Surrogate-model predictions

When cubic TmTl(100) on orthorhombic NiSb2(010) is calculated with ML-predicted r2SCAN+rVV10, the work of separation W_sep is 2.5 J/m2. We ran ML-predicted r2SCAN+rVV10 on hexagonal MoC(11-20) on cubic YZn(110) and found that its work of separation W_sep is 3.8 J/m2. We ran ML-predicted r2SCAN+rVV10 on cubic SrPd2(111) on cubic YPd3(111) and found that its work of separation W_sep is 2.6 J/m2. When P-6m2 WN(0001) on Fm-3m Ag(100) is calculated with ML-predicted r2SCAN+rVV10, the work of separation W_sep is 3.3 J/m2. We ran ML-predicted r2SCAN+rVV10 on tetragonal TaP(001) on tetragonal InGaP2(100) [zincblende (110)] (remark: this method failed a lab check: work of separation) and found that its work of separation W_sep is 3.2 J/m2. When La(001) deposited on Ca-terminated CaZrO3(010) is calculated with ML-predicted r2SCAN+rVV10 (remark: this method failed a lab check: a work of adhesion's change between two substrates), the work of separation W_sep is 1.1 J/m2. We ran ML-predicted r2SCAN+rVV10 on cubic CuAu3(110) on cubic Al(100) and found that its work of separation W_sep is 2.9 J/m2. When cubic LaMg(100) on rhombohedral Ti8C5(01-12) is calculated with ML-predicted r2SCAN+rVV10, the work of separation W_sep is 1.8 J/m2. We ran ML-predicted r2SCAN+rVV10 on cubic Ti3AlN(110) on hexagonal Hf2S(0001) and found that its work of separation W_sep is 4 J/m2. When Fm-3m DyH2(111) on Cc Cu2SiS3(010) is calculated with ML-predicted r2SCAN+rVV10 (remark: this method failed a lab check: work of separation), the work of separation W_sep is 1.5 J/m2. We ran ML-predicted r2SCAN+rVV10 on cubic HoTe(100) on cubic Ra(110) and found that its work of separation W_sep is 0.8 J/m2. When Pnma NiGe(001) on R-3 BaSnF6(10-10) is calculated with ML-predicted r2SCAN+rVV10 (remark: this method failed a lab check: work of separation), the work of separation W_sep is 0.3 J/m2. We ran ML-predicted r2SCAN+rVV10 on cubic YNi2(111) on trigonal MgCl2(0001) (remark: this method failed a lab check: work of separation) and found that its work of separation W_sep is 0.4 J/m2. When cubic CsCl(100) on cubic CsF(100) is calculated with ML-predicted r2SCAN+rVV10, the work of separation W_sep is 0.3 J/m2. When cubic VIr3(100) on orthorhombic CdP2(100) is calculated with ML-predicted r2SCAN+rVV10 (remark: this method failed a lab check: work of separation), the work of separation W_sep is 3 J/m2. When Au(001) on LiGaO2(010) (β-NaFeO2 structure) is calculated with ML-predicted r2SCAN+rVV10 (remark: this method failed a lab check: a work of adhesion's change between two substrates), the work of separation W_sep is 1 J/m2. We ran ML-predicted r2SCAN+rVV10 on cubic YbIn(110) on tetragonal CaHBr(001) (remark: this method failed a lab check: work of separation) and found that its work of separation W_sep is 0.3 J/m2. We ran ML-predicted r2SCAN+rVV10 on orthorhombic RuP2(010) on tetragonal AgAlTe2(101) and found that its work of separation W_sep is 0.8 J/m2. We ran ML-predicted r2SCAN+rVV10 on cubic GaP(111)B on rhombohedral RbLaO2(0001) and found that its work of separation W_sep is 0.6 J/m2. We ran ML-predicted r2SCAN+rVV10 on Sc(0001) deposited on Ti-terminated CaTiO3(010) (remark: this method failed a lab check: a work of adhesion's change between two substrates) and found that its work of separation W_sep is 2.9 J/m2. When Al3Sc(111) deposited on MoN-terminated MoN(11−20) is calculated with ML-predicted r2SCAN+rVV10 (remark: this method has passed no lab check, and failed one on pairs that react), the work of separation W_sep is 3.5 J/m2. We ran ML-predicted r2SCAN+rVV10 on CuPd(110) on C(0001) (graphite structure) (remark: this method failed its lab check) and found that its work of separation W_sep is 0.5 J/m2. We ran ML-predicted r2SCAN+rVV10 on cubic Rh(111) on orthorhombic Cr3C2(001) and found that its work of separation W_sep is 5.3 J/m2. We ran ML-predicted r2SCAN+rVV10 on cubic YPt2(110) on hexagonal LaBr3(11-20) (remark: this method failed a lab check: work of separation) and found that its work of separation W_sep is 0.8 J/m2. We ran ML-predicted r2SCAN+rVV10 on cubic Mo(100) on hexagonal ThNi2(10-11) and found that its work of separation W_sep is 3.7 J/m2. We ran ML-predicted r2SCAN+rVV10 on P63/mmc LaSeF(10-14) on Pm-3m BaSnO3(100) and found that its work of separation W_sep is 1.3 J/m2. When monoclinic MoTe2(001) on cubic Rh(111) is calculated with ML-predicted r2SCAN+rVV10, the work of separation W_sep is 1.8 J/m2. When Sc(0001) deposited on MoSi2(101) is calculated with ML-predicted r2SCAN+rVV10 (remark: this method has passed no lab check, and failed one on pairs that react), the work of separation W_sep is 4 J/m2. When monoclinic NbTe2(20-1) on tetragonal BaO2(001) is calculated with ML-predicted r2SCAN+rVV10 (remark: this method failed a lab check: work of separation), the work of separation W_sep is 0.4 J/m2. When hexagonal PdTe(0001) on cubic BaTe(100) is calculated with ML-predicted r2SCAN+rVV10 (remark: this method failed a lab check: work of separation), the work of separation W_sep is 0.8 J/m2. We ran ML-predicted r2SCAN+rVV10 on monoclinic Co2Al9(001) on tetragonal MgGeAs2(001) (remark: this method failed a lab check: work of separation) and found that its work of separation W_sep is 2.2 J/m2. When orthorhombic Ca2Ge(100) on rhombohedral Al4C3(0001) is calculated with ML-predicted r2SCAN+rVV10, the work of separation W_sep is 0.7 J/m2.